formula	symmetry	system	functional	remark	result
V(110)/GaS monolayer contact	-	-	ML-r2SCAN+rVV10 with HSE06 band edges	this method failed a lab check	electron barrier height 1.46 eV
Ca2 Ge1 Mg2 Si1	P4mm, No. 99	Ru-on-Ca substitution (Ru_Ca), growth conditions most conducive to defect formation	ML-r2SCAN with HSE06 band edges	further charges may be stable	defect formation energy E^f for a mid-gap Fermi level 2.49 eV
amorphous Ge44Se39Te17	-	-	ML-r2SCAN+rVV10	a learned potential made the glass	dens. 4.89 g/cm³
Ge1 Mg15 P32 Sn16	I-4, No. 82	-	ML-r²SCAN	-	total (electronic + ionic) dielectric constant 11.8